Rough figures, taken from calculations and perturbed at random

HfZrO4 (space group Pc), La on Hf's site next to Sc on Hf's site, an ordered alloy by approximate HSE06 (remark: the host may rearrange around La_Hf–Sc_Hf(0)) → complex binding energy (energy cost of separating the pair) for La<sub>Hf</sub>[0] + Sc<sub>Hf</sub>[0] -> (La<sub>Hf</sub>-Sc<sub>Hf</sub>)[0] 0.69 eV
monoclinic ZrO2 (space group P21/c), vacancy of O next to a vacancy of O by approximate HSE06 → complex binding energy (energy cost of separating the pair) for Vac<sub>O</sub>[1-] + Vac<sub>O</sub>[0] -> (Vac<sub>O</sub>-Vac<sub>O</sub>)[1-] 0.04 eV
Si, nickel interstitial neighboring a bismuth substitutional by approximate HSE06 → complex binding energy (energy cost of separating the pair) for neutral defects -0.52 eV
4H-SiC, scandium-on-silicon substitution neighboring a scandium-on-silicon substitution by approximate HSE06 → complex binding energy (energy cost of separating the pair) for Fermi energy at the conduction band edge -0.73 eV
Si2N2O (space group Cmc21), P on Si's site next to P on Si's site by approximate HSE06 (remark: some electrons of P_Si–P_Si(-4) may be the host's own; P_Si–P_Si(-4) may not be converged; some electrons of P_Si(-3) may be the host's own) → complex binding energy (energy cost of separating the pair) for Fermi energy at the conduction band edge -1.3 eV
monoclinic HfO<sub>2</sub>, hydrogen interstitial neighboring a tantalum-on-hafnium substitution by approximate HSE06 → complex binding energy (energy cost of separating the pair) for Fermi energy at the conduction band edge 0.21 eV
GaN, nitrogen vacancy defect neighboring a beryllium-on-gallium substitution by approximate HSE06 → complex binding energy (energy cost of separating the pair) for Be<sub>Ga</sub>[1-] + Vac<sub>N</sub>[1+] -> (Be<sub>Ga</sub>-Vac<sub>N</sub>)[0] 1.14 eV
c-In<sub>2</sub>O<sub>3</sub>, nitrogen-on-oxygen substitution neighboring a molybdenum-on-indium substitution by approximate HSE06 → complex binding energy (energy cost of separating the pair) for Fermi energy at mid-gap 1.6 eV
β-Ga<sub>2</sub>O<sub>3</sub> (space group C2/m, no. 12), tin-on-gallium substitution neighboring a magnesium-on-gallium substitution by approximate HSE06 → complex binding energy (energy cost of separating the pair) for Fermi level at the host's own trapped hole's level -0.06 eV
2H-MoS<sub>2</sub> (space group P6<sub>3</sub>/mmc, no. 194), tungsten-on-molybdenum substitution neighboring a selenium-on-sulfur substitution by approximate HSE06 → complex binding energy (energy cost of separating the pair) for neutral defects -0.09 eV
InGaZnO<sub>4</sub> (space group P2/m, no. 10), gallium vacancy defect neighboring a tungsten-on-indium substitution, atomically ordered alloy by approximate HSE06 (remark: W_In–v_Ga(0) can rearrange into a lower defect; W_In–v_Ga can rearrange into a lower defect; the host may rearrange around v_Ga(0); v_Ga can rearrange into a lower defect) → complex binding energy (energy cost of separating the pair) for neutral defects 5.12 eV
cubic Y2O3 (space group Ia-3), Zr on Y's site next to interstitial H by approximate HSE06 → complex binding energy (energy cost of separating the pair) for Fermi energy at the conduction band edge 0.29 eV